Estimated by a model fitted to DFT

I4/mmm In(101) on P-6m2 LiPd(10-11)
functional: ML-predicted r2SCAN+rVV10
work of separation: 1.92 J m⁻²

Pm-3m NdB6 (111)/P6_222 TaGe2 (0001)
functional: ML-predicted r2SCAN+rVV10
work of separation: 2.29 J m⁻²

Pnma IrGe (001)/P-31m Ta2N (10-10)
functional: ML-predicted r2SCAN+rVV10
work of separation: 3.77 J m⁻²

Pm-3m FeNi3 (100)/P6_3/mmc Mg (0001)
functional: ML-predicted r2SCAN+rVV10
work of separation: 3 J m⁻²

Pm-3m HoRh (110)/R-3m Sb (0001)
functional: ML-predicted r2SCAN+rVV10
work of separation: 1.71 J m⁻²

Pa-3 SrN2O6 (110)/P2_1/c Ba2TiO4 (10-1)
functional: ML-predicted r2SCAN+rVV10
work of separation: 0.81 J m⁻²

Fm-3m ThN (111)/P4_2/mnm IrO2 (100)
functional: ML-predicted r2SCAN+rVV10
work of separation: 5.56 J m⁻²

P6_3/mmc Re (10-10)/I4/mmm OsAl2 (001)
functional: ML-predicted r2SCAN+rVV10
remark: this method failed a lab check: work of separation
work of separation: 3.85 J m⁻²

P4/mmm NbIr(100) on P4mm BaTiO3(100)
functional: ML-predicted r2SCAN+rVV10
remark: this method failed a lab check: work of separation
work of separation: 3.24 J m⁻²

Cmcm LaRh (111)/P4_2/mnm IrO2 (101)
functional: ML-predicted r2SCAN+rVV10
work of separation: 3.26 J m⁻²

C2 Ni5Ge3 (100)/Fm-3m SnTe (100)
functional: ML-predicted r2SCAN+rVV10
remark: this method failed a lab check: work of separation
work of separation: 1.87 J m⁻²

I4/m Nb4N5 (100)/P4/nmm PbBrF (001)
functional: ML-predicted r2SCAN+rVV10
remark: this method failed a lab check: work of separation
work of separation: 0.71 J m⁻²